Estimates, from a fitted model

Columns: ML-estimated enthalpy of formation [eV/atom]; ML-estimated melting point T_m [K]
Sc6W2O15 | -3.3 2246
LaNiI2Br3 | -1.4 867
Ag0.9Sb0.1 | -0.01 1006
AsRu2 | -0.17 1643
AuS0.44Se0.56I | -0.06 621
cubic In2FeS3.52Se0.48 (space group Fd-3m) | -0.69 1371
Rh2Pd | 0.02 1941
Gd2ZnRuO6 | -2.6 1784
Cs3P11 | -0.37 818
H4SiMo2O10 | -1.8 721
RuRh2 | 0.00 2182
ferrous selenate (FeSeO4) | -1.2 957
Ta2As3 | -0.54 1843
RhBi3 | -0.16 836
BaCo2 | 0.14 1094
ytterbium(III) hydride (YbH3) | -0.51 997
ZrTi3 | -0.04 1699
TeGeS4 | -0.20 720
K5Te2AuCl16 | -1.3 628
GdCo | -0.17 1307
Li16.42Si3.85Al0.15 | -0.24 936
TaAl0.57Cu1.43 | -0.18 1550
CsPPt2O2F10 | -2.1 690
NaAuC2N2 | 0.10 555